Neither calculated nor measured, every value below is a machine-learned model's estimate of what the named method would find. Some random noise has been added.

Going by estimated r2SCAN, the impurity-modified work of separation for the RuAl(110)/TiC(001) (rock salt structure) junction incorporating an amount of H equivalent to 0.42 ML (remark: not checked against measurements) should be 1.83 J/m2.
The estimated r2SCAN+rVV10 result for the impurity-modified work of separation of a film of Pd(111) on Hf-ended orthorhombic perovskite-type SrHfO3(101) with Cl at a coverage of 0.43 ML at the interface (remark: this method failed a lab check: a work of adhesion's change between two substrates) is about 0.8 J/m2.
What does estimated r2SCAN+rVV10 give for the relaxed interfacial work of separation of Ir(001) deposited over 8.1e14 atoms/cm² of H on Ni2Si(210) (Co2Si structure) (remark: this method has passed no lab check, and failed one on pairs that react)? 3.5 J/m².
We consider Rh(001) on TiO2(110) (rutile structure) with N at a dose of 1.4e15 cm^-2 between them (remark: not checked against measurements), for which the estimated r2SCAN relaxed separation work (lower of the values for leaving the impurity on the film or on the substrate) is 0.0 J/m2.
